GaRh5S8 (space group F-43m) / ML-r2SCAN meta-GGA (remark: without LO-TO splitting) / highest zone-center phonon frequency 393 cm⁻¹
monoclinic La₂FeInO₆ (space group P2₁/c) / ML-HSE06 hybrid DFT / electronic permittivity 4.64
interface between Mo(110) and orthorhombic perovskite-type LaScO₃(001) / ML-r2SCAN+rVV10 with HSE06 band edges / electron barrier 1.69 eV
monoclinic BaMg₃Sn₃ (space group P2₁/m) / ML-r2SCAN meta-GGA / bulk modulus 38.9 GPa
Rb4AlB3O8 (space group R-3c) / ML-r2SCAN meta-GGA / hole mass 7.4 m_e
hexagonal Mg (space group P6₃/mmc), Ge at infinite dilution / ML-r2SCAN meta-GGA / heat of solution from its element -0.24 eV
LiF(100)/Ba₃As₂O₈(01-12), lattice match 2 / ML-r2SCAN+rVV10 with HSE06 band edges / valence offset (film less substrate) -2.33 eV
trigonal CdSb₂O₆ (10-10) (space group P321), from the bulk band edges / ML-r2SCAN meta-GGA / ionization potential 8.20 eV
CuAu(101) on Cu2O(111) (cuprite structure) / ML-r2SCAN+rVV10 with HSE06 band edges / electron barrier 1.08 eV
SiGe (Ge fraction 0.40625)/SiGe (Ge fraction 0.875) heterojunction, pseudomorphic on Si₀.₆₈₇₅Ge₀.₃₁₂₅(110) / ML-HSE06 + SOC (remark: this method failed a lab check) / electron barrier from the first layer into the second 0.11 eV
crystalline V₃Zr on top of a-HfSiO₄, with 4.5 O/nm² at the interface / ML-r2SCAN meta-GGA (remark: a learned potential made the glass; this method failed a lab check) / effective work function 3.95 eV
rhombohedral Sr₂CuZn₆Al (space group R-3m) / ML-r2SCAN meta-GGA / shear modulus 27.5 GPa
interface between Zn(0001) and SiC(110) (zinc blende type) / ML-r2SCAN+rVV10 with HSE06 band edges / electron barrier 0.56 eV
Os(0001)/1L PdSe₂ / ML-r2SCAN+rVV10 / unrelaxed work of separation 3.63 J/m²
ZrO₂-MgO glass (41 mol% MgO, balance ZrO₂) / ML-r2SCAN+rVV10 (remark: a learned potential made the glass) / formation energy -3.42 eV/atom
SrTbCuSe3 (space group Cmcm), (010) surface, from the bulk band edges / ML-HSE06 hybrid DFT (remark: 4f levels left out) / ionization potential 3.49 eV
tetragonal ordered MgTe₀.₅Se₀.₅ (space group I-42d), Te–Mg antisite pair, charge: 0 / ML-r2SCAN+rVV10 / energy to exchange two nearby atoms 5.33 eV
hexagonal Dy₂RhGa₃ (space group P6₃/mmc) / ML-r2SCAN meta-GGA / shear modulus 63 GPa
orthorhombic Y₆Co₂Rh (space group Immm) / ML-r2SCAN meta-GGA / estimated band gap 0.00 eV
hexagonal MgCr₃P₄ (space group P6₃/mmc) / ML-DFT (PBEsol) / shear modulus 87 GPa
orthorhombic YMo₃ (space group Cmcm) / ML-r2SCAN meta-GGA / plasma frequency 4.30 eV
monoclinic YScCoSi₂ (space group C2/m) / ML-r2SCAN meta-GGA / estimated band gap 0.00 eV
Cu(111)/1L phosphorene / ML-r2SCAN+rVV10 with HSE06 band edges (remark: this method failed a lab check) / electron barrier 0.46 eV
WS₂(0001)/Sr₄As₂O(001) / ML-r2SCAN+rVV10 with HSE06 band edges / valence offset (film less substrate) -0.76 eV
monoclinic CaAg₃In₂ (010) (space group C2/m) / ML-r2SCAN meta-GGA / work function 3.91 eV
tetragonal CaGeTa₂O₈ (space group I-4m2), vacancy on the Ge sublattice (VGe), in the growth limit that most favours this defect / ML-r2SCAN with HSE06 band edges (remark: further charges may be stable) / formation energy with Fermi level in mid gap 4.45 eV
scheelite-type LaAsO₄ / ML-r2SCAN meta-GGA / mean lattice thermal conductivity with one isotope of each element at 300 K by the Boltzmann equation in r2SCAN 6.5 W/(m K)
trigonal Cs₃KMgCl₆ (space group P-3) / ML-r2SCAN meta-GGA / mean electron effective mass 0.42 electron masses
F-43m AgI(110) on I-42d CuGaSe2(101) / ML-r2SCAN+rVV10 (remark: this method failed a lab check) / work of separation 0.38 J/m²
ScSi(001) on a B₆P(10-11) substrate / ML-r2SCAN+rVV10 with HSE06 band edges (remark: this method failed a lab check) / electron barrier 1.22 eV
Y3Cu4Ge4 (space group Immm), (114) surface / ML-r2SCAN meta-GGA / work function 3.94 eV
Bi₂GeTe₄(0001) deposited on SrTe(100) / ML-r2SCAN+rVV10 (remark: this method failed a lab check) / work of separation 0.33 J/m²